Values estimated by a neural network (not simulated directly).

- rhombohedral Ra2Ga3SbO9 (space group R3): ML-r2SCAN meta-GGA largest electromechanical coupling k_t² 1.32 %
- Pbcn AlTaO4(010) on R3m GeTe(11-20): ML-r2SCAN+rVV10 with HSE06 band edges conduction band offset E_c(AlTaO4) − E_c(GeTe) 0.88 eV
- rhombohedral Ir2WAu3 (space group R-3m): ML-r2SCAN meta-GGA C33 311 GPa
- triclinic BaSrSmTl9S8 (space group P-1): ML-r2SCAN+rVV10 shifted to the HSE06 gap direct contribution to the absorption coefficient at 589 nm 1.5 per μm
- Na16Ge7ZrH16F64 (space group C2/m): ML-r2SCAN meta-GGA magnetic moment 0.000 μB/atom
- film of Zn(0001) on C54-structured TiSi2(010): ML-r2SCAN+rVV10 film–substrate separation 1.66 Å
- tetragonal TbCo2Ge2 (space group I4/mmm): ML-r2SCAN meta-GGA C66 80.2 GPa
- Ni3C(11-23) [R-3c]/TaSb2(10-1) [C2/m] interface, fit 3: ML-r2SCAN+rVV10 contact potential difference (CPD) 0.10 eV